{"formula": "hexagonal Gd-Os-Al compound Gd2Os3Al", "sg": "P6_3/mmc", "case": "(0001) slab", "xc": "ML-r²SCAN", "work function [eV]": 2.92}
{"formula": "YRh/Cd2SeTe(001)", "xc": "ML-r²SCAN", "interface energy [J/m²]": -0.63}